tetragonal CoLaCaO₄ [I4mm]
functional: ML-r2SCAN+U
mean electron effective mass: 0.59 m_e

rhombohedral ordered MnGeTe₁.₅Se₁.₅ [R3̄]
functional: ML-DFT-HSE06
electronic permittivity: 10.6

amorphous Si₁₈.₇Sn₇.₈Zn₆Ge₂.₈O₆₄.₇
functional: ML-r2SCAN+rVV10
remark: a learned potential made the glass
density: 3.71 g/cm³

orthorhombic NH₅VO₆P [Pca2₁]
functional: ML-r2SCAN+rVV10
hole mass: 9.1 m_e